formula  symmetry  case  theory  IP [eV]
In6WO12  R-3  (0001) surface  ML-r2SCAN  7.2